Compound & Symmetry & Theory & Result \\
\hline
MgScRh4Al2 & P4/mmm & ML-DFT-r2SCAN & bulk modulus K 176 GPa \\
Bi on a Ga$_2$AsSb(110) substrate & - & ML-DFT-r2SCAN & interfacial energy γ 0.47 J/m2 \\